Estimated by a model fitted to DFT

With surrogate HSE06, we obtain for B on Si's site next to interstitial Be in 4H-SiC (space group P63mc) (remark: shallow levels aren't counted) a depth of the +1/-1 level below the CBM of 0.38 eV.

Calculations on the Nb_Hf-Ti_Hf pair in monoclinic HfO2 with estimated HSE06 (remark: shallow levels aren't counted) yield a CBM-referenced depth of ε(+1/0) of 2.21 eV.

With ML-predicted HSE06 hybrid DFT, we obtain for Zn on Al's site next to interstitial vanadium (V, which isn't a vacancy) in wurtzite AlN (space group P63mc) (remark: shallow levels aren't counted) a transition level ε(+1/0) measured from the VBM of 3.36 eV.

With surrogate HSE06 hybrid DFT, we obtain for Ti on Al's site next to interstitial vanadium (V, which isn't a vacancy) in alpha-Al2O3 (space group R-3c) a pair binding energy for (Ti$_{Al}$-vanadium$_{i}$) (q = +2) from Ti$_{Al}$ (q = 0) + vanadium$_{i}$ (q = +2) (positive if bound) of 0.52 eV.